Estimated by a model fitted to DFT

Within ML-r2SCAN+rVV10, a tetragonal ZnGeAs2 (100)/tetragonal BaMoO4 (001) stack is found to have a work of separation of 0.7 J/m².
Within ML-r2SCAN+rVV10, a cubic LaZn (111)/orthorhombic CuTe (001) stack is found to have a work of separation of 1.5 J/m².
a fcc Au (110)/triclinic Ca2V2O7 (001) stack was studied in ML-r2SCAN+rVV10 (remark: this method failed a lab check: work of separation), where its work of separation equals 0.7 J/m².
Within ML-r2SCAN+rVV10, an orthorhombic Si2N2O (100)/rhombohedral Ga2O3 (01-12) stack is found to have a work of separation of 3.3 J/m².
a monoclinic Pt3Si (11-1)/orthorhombic AlO2H (100) stack was studied in ML-r2SCAN+rVV10 (remark: this method failed a lab check: work of separation), where its work of separation equals 0.5 J/m².
an orthorhombic RuB2 (001)/cubic PtSn2 (111) stack was studied in ML-r2SCAN+rVV10, where its work of separation equals 2.5 J/m².
a hexagonal La (0001)/rock-salt NdTe (100) stack was studied in ML-r2SCAN+rVV10, where its work of separation equals 1.4 J/m².
Within ML-r2SCAN+rVV10, a tetragonal HgCdTe2 (001) [zincblende (100)]/orthorhombic PbCl2 (100) stack is found to have a work of separation of 0.2 J/m².
a hexagonal Dy (0001)/cubic Ti2C (110) stack was studied in ML-r2SCAN+rVV10, where its work of separation equals 3.5 J/m².
a monoclinic CuAl (11-2)/tetragonal TaMoN (001) stack was studied in ML-r2SCAN+rVV10, where its work of separation equals 1.5 J/m².
Within ML-r2SCAN+rVV10, Pm-3m NdHg(100) on P3121 IrGe4(10-10) is found to have a work of separation of 2.9 J/m².
Within ML-r2SCAN+rVV10, a rhombohedral NaInS2 (10-14)/cubic CsHgF3 (110) stack is found to have a work of separation of 0.8 J/m².
a spinel MgIn2S4 (100)/rhombohedral NaTmS2 (10-14) stack was studied in ML-r2SCAN+rVV10, where its work of separation equals 0.6 J/m².
Within ML-r2SCAN+rVV10, Cmcm CrB(010) on Pnma PdGe(011) is found to have a work of separation of 3 J/m².
a CsCl-type SmRh (100)/rhombohedral ZnTiO3 (0001) stack was studied in ML-r2SCAN+rVV10 (remark: this method failed a lab check: work of separation), where its work of separation equals 2.5 J/m².
Within ML-r2SCAN+rVV10, a pyrite-type PtAs2 (100)/cubic SnF3 (100) stack is found to have a work of separation of 0.5 J/m².
an orthorhombic FeAl3Si2 (001)/bcc V (100) stack was studied in ML-r2SCAN+rVV10, where its work of separation equals 4.4 J/m².
Within ML-r2SCAN+rVV10, P63/mmc WSe2(0001) on Pnma CsPbBr3(010) is found to have a work of separation of 0.3 J/m².
a hexagonal CdSe (0001)A/orthorhombic CsS (010) stack was studied in ML-r2SCAN+rVV10, where its work of separation equals 0.4 J/m².
a B2 VTc (110)/tetragonal Mn2Au (001) stack was studied in ML-r2SCAN+rVV10, where its work of separation equals 4.1 J/m².
Within ML-r2SCAN+rVV10, a rhombohedral CuRhO2 (10-14)/cubic ZnFe2O4 (111) stack is found to have a work of separation of 1.6 J/m².
a cubic TiW (111) [bcc (111)]/CsCl-type TmTl (100) stack was studied in ML-r2SCAN+rVV10, where its work of separation equals 3.5 J/m².
Within ML-r2SCAN+rVV10, a fcc Rh (100)/tetragonal ZnGa2Se4 (001) stack (remark: this method failed a lab check: work of separation) is found to have a work of separation of 2.4 J/m².
Within ML-r2SCAN+rVV10, an orthorhombic BaI2 (101)/rhombohedral MgPdF6 (01-12) stack is found to have a work of separation of 0.7 J/m².
a rock-salt CdO (100)/tetragonal Ba2HfS4 (001) stack was studied in ML-r2SCAN+rVV10, where its work of separation equals 0.7 J/m².
Within ML-r2SCAN+rVV10, a cubic Ir (111)/hexagonal MoS2 (0001) stack (remark: this method failed a lab check: work of separation) is found to have a work of separation of 1.4 J/m².
Pm-3m PrMg(100) on Pm-3m CoAl(100) was studied in ML-r2SCAN+rVV10, where its work of separation equals 4 J/m².
Within ML-r2SCAN+rVV10, a L10 MnPt (110)/zinc-blende AlSb (110) stack (remark: this method failed a lab check: work of separation) is found to have a work of separation of 2.1 J/m².
Within ML-r2SCAN+rVV10, a hexagonal Ti2GaC (0001)/orthorhombic AlGaN2 (100) [wurtzite (11-20)] stack (remark: this method failed a lab check: work of separation) is found to have a work of separation of 3.6 J/m².
a hexagonal ZrB2 (0001)/cubic Ir (100) stack was studied in ML-r2SCAN+rVV10, where its work of separation equals 6.9 J/m².
a tetragonal WSi2 (001)/tetragonal PtS (101) stack was studied in ML-r2SCAN+rVV10 (remark: this method failed a lab check: work of separation), where its work of separation equals 2.2 J/m².
a rhombohedral Al4C3 (0001)/cubic PbTiO3 (100) stack was studied in ML-r2SCAN+rVV10, where its work of separation equals 1.6 J/m².